| crystal | space group | theory | surface formation energy [J m⁻²] |
|---|---|---|---|
| ScCu2Si (110) | Fm-3m, cubic | ML-r²SCAN | 1.30 |